This document contains no calculations or measurements, only machine-learned estimates of what each named method would give. Some random noise has been added.

If estimated r2SCAN is used for an extra molybdenum atom between lattice sites at the interface between Fe₃Si (D03) and Si(111) (remark: an idealized interface), the resulting segregation energy (dopant energy at the best interface site minus that inside the semiconductor) is about -2.4 eV.
In estimated r2SCAN, the segregation energy (final minus initial energy as the dopant leaves the semiconductor interior for the best interface site) associated with the Al_i defect in the interfacial region of La/Ge(110) (remark: an idealized interface) is -3.22 eV.
The predicted solute segregation energy (energy with the dopant at its preferred interface site less that with it in the semiconductor) for vanadium at an interstitial site at the interface of SiGe(110) with an overlayer of Re (remark: an idealized interface), using estimated r2SCAN, is -2.3 eV.
Estimated r2SCAN predicts the dopant segregation energy (positive if the dopant prefers the semiconductor interior to every interface site) for the niobium interstitial located at the Ge(110)/Tl boundary (remark: an idealized interface) to be -1.6 eV.
Property: dopant segregation energy; system: bismuth substituting for Si placed at the Yb (fcc)-on-SiGe(110) interface (remark: an idealized interface); estimated r2SCAN value: about -1.57 eV.
What does estimated r2SCAN give for the bulk-to-interface transfer energy (dopant energy at the best interface site minus that in the semiconductor) of indium at a site normally held by Si at the boundary between SiGe(110) and a film of TiCu₂Al (relaxed from COD 1541231) (remark: an idealized interface)? -0.9 eV.
Estimated interface segregation energy (referenced to the dopant inside the semiconductor, negative if the best interface site attracts it) for a single copper interstitial in the interfacial region of amorphous Lu₀.₈Ti₀.₂O₁.₆/Si(100) (remark: an idealized interface; a learned potential made the glass) (estimated r2SCAN): -0.9 eV.
